Predictions of a model fitted to DFT for possibly hypothetical materials (not calculations)

La2Zr2O5Se2 (I4/mmm), (001) surface by ML-r2SCAN meta-GGA => ionization potential 6.5 eV
Co4Pt5Sb (P-1, triclinic) by ML-r2SCAN meta-GGA => plasma energy 4.1 eV
Te-Ge-In glass (25 at.% Ge and 9 at.% In, balance Te) by ML-r²SCAN+rVV10 (remark: a learned potential made the glass) => dens. 5.5 g/cm³
Fe3In2Si(0001) surface (P-3m1, trigonal) by ML-BEEF-vdW, on RPBE's structures => H adsorption energy (BEEF-vdW) -0.2 eV
BaGa4O7 (Pmn2_1, orthorhombic) by ML-r2SCAN meta-GGA => static dielectric constant ε_0 13
TcCo3(0001) surface (P6_3/mmc, hexagonal) by ML-r2SCAN meta-GGA => WF 5.0 eV
ZrLaPo (F-43m, cubic) by ML-r2SCAN meta-GGA => shear modulus 23 GPa
CrPaO4 (P2_1/c, monoclinic), O vacancy diffusion, ion charge: -2, path: the easiest by ML-r²SCAN on a learned potential's paths => migration barrier 0.7 eV
Ag2Al2Te3S (C2, monoclinic), Sr incorporated on the Ag sublattice (Sr_Ag), at the allowed chemical potentials that minimize its formation energy by ML-r²SCAN+rVV10 with HSE06 band edges (remark: further charges may be stable) => E_form (E_F at midgap) 1.8 eV
LaNbSiTaON glass (22 at.% La, 8.8 at.% Nb, 5.6 at.% Si, 3.6 at.% Ta, 30 at.% O and 30 at.% N) by ML-r²SCAN+rVV10 (remark: a learned potential made the glass) => dens. 6.0 g/cm³
C17H17N3OS (P-1, triclinic) by ML-r²SCAN+rVV10 => shear modulus 5 GPa
Cr2O3(PO4) (P2_1, monoclinic), temperature: 300 K by ML-r²SCAN+U => κ_L (isotopically pure) 3.0 W/m-K
K6U5V2O23 (Cm, monoclinic) by ML-r2SCAN meta-GGA => electron band mass 31 m_e
SiAlON glass (31.4 at.% Si, 5.1 at.% Al, 49.5 at.% O and 14 at.% N) by ML-r²SCAN+rVV10 (remark: a learned potential made the glass) => E-modulus 108 GPa
Y7BTcSi7O28(011) surface (P1, triclinic) by ML-r2SCAN meta-GGA => γ_surf 1.1 J/m2
Ag9CaMg3 (C222_1, orthorhombic) by ML-r2SCAN meta-GGA => bulk elastic modulus 75 GPa